Estimates, from a fitted model

Columns: ML-estimated formation enthalpy [eV/atom]; ML-estimated bulk modulus [GPa]; ML-estimated total thermal conductivity [W/(m K)]; ML-estimated volume per atom [Å³]
Li₁₆.₄₂Si₃.₈Sn₀.₂, -0.25, 28.1, 1.78, 16.12
MgH₂SeO₅, -1.51, 47.9, 2.73, 10.55
CeFeB₄, -0.62, 196, 16.9, 10.12
ScIn, -0.54, 67, 30.6, 22.7
Gd2In4Te9, -0.80, 33.1, 0.65, 32.5
Co₄As₂O₁₁, -1.36, 114, 7.1, 11.00
CsAuBr₄, -0.88, 10.7, 0.391, 35.5
GeAs₂S₆, -0.23, 14.4, 2.72, 24.7
SrMoTeO₆, -2.13, 57, 1.50, 14.84
Rb₃Sc₂Co₃F₁₅, -3.21, 53, 1.75, 15.00
Y₃Te₂, -1.30, 61, 3.48, 28.4
NiH₂, 0.01, 144, 40.3, 5.85
Al₂CrI₉, -0.74, 10.7, 0.68, 39.6
SrI2O8, -0.88, 44.8, 1.60, 14.95
Ba₂NiMoS₆, -1.33, 53, 0.78, 22.2
Li₂HfO₃, -3.09, 104, 3.88, 10.23